According to ML-r²SCAN+rVV10, P63/mmc Cr2AlC(0001) on Fm-3m Ar(110) (remark: this method failed a lab check) has a separation work of 0.13 J m⁻².
According to ML-r²SCAN+rVV10, In-Zn-Si-O glass (cation ratio In:Zn:Si = 49:45:6) (remark: a learned potential made the glass) has an energy of formation of -1.78 eV per atom.
At the ML-r2SCAN meta-GGA level, Ba2HfTiN4 in P4mm (remark: without LO-TO splitting) shows a highest phonon wavenumber at q = 0 (without LO–TO splitting) of 760 1/cm.
At the ML-r²SCAN+U and HSE06 level, Mg2TiCd2SnO8 in P21 shows a high-frequency dielectric constant ε_∞ of 4.02.
According to an ML model of the study of adsorption in HSE06 (starting from r²SCAN's structures), the (010) surface of La3CBi in Cmmm has a C adsorption energy (HSE06) of 2.23 eV.
At the ML-r2SCAN meta-GGA level, BeO_x-inserted amorphous SiO2/HfO2 at a cation dose of 10.9×10¹⁴ cm⁻² (remark: a learned potential made the glass; this method failed a lab check; the HfO2 is largely crystalline) shows a threshold voltage shift of 0.054 V.
According to ML-r2SCAN meta-GGA, the (101) surface of ZrCrP in P4/nmm has a work function Φ of 3.87 eV.
According to ML-r²SCAN+rVV10, germanium-antimony-tellurium-selenium glass (38 at.% Ge, 11 at.% Sb, 27 at.% Te and 24 at.% Se) (remark: a learned potential made the glass) has a density (d) of 5.28 g/cm3.
At the ML-r²SCAN+rVV10 level, the (20-1) surface of AsS2 in C2/m (from the bulk band edges) shows a VBM depth below vacuum of 5.31 eV.
According to ML-r²SCAN+rVV10, the (111) surface of CaGdMg2 in Fm-3m has a surface formation energy of 0.95 J m⁻².
According to ML-r2SCAN meta-GGA, Ag6Ga5Bi in Cmmm has an ω_p of 6.82 eV.
At the ML-HSE06 + spin-orbit coupling level, In0.5625Ga0.4375As0.875P0.125/AlAsSb (Sb content 56.25%) (substrate: Al0.8125Ga0.1875Sb(001)) (remark: this method failed a lab check) shows a VBM of In0.5625Ga0.4375As0.875P0.125 relative to AlAs0.4375Sb0.5625 of 0.11 eV.